Estimates, from a fitted model

For each compound: ML-estimated band gap [electron-volts]; ML-estimated formation enthalpy [eV/atom]
GdMn5Si2S3F15: 4.93, -2.94
Sr4As4MoBr2: 0.98, -1.30
Au0.9Bi2.1Se2NO11: 3.03, -0.83
RbInSnSe4: 2.02, -0.79
Cr2InAs2P: 0.35, -0.32
CuAl0.1Ga0.9Te2: 1.35, -0.37
Mn0.2Cd0.8O: 2.00, -1.47
K0.42NdCu0.58Se2: 1.66, -1.68
Mn3AgSn2I3O15: 2.73, -1.28
AgPSe2: 1.89, -0.14
SrCaBaSb2: 1.35, -1.18
LiDy(HO)4: 5.97, -1.99
Rb6SI4: 3.42, -1.55
Mg0.1Ba1.9TiSe2S2 (I4/mmm): 1.00, -1.98
SrGdSc3Se7: 1.37, -2.00
Al0.01Fe1.99O3: 2.19, -1.72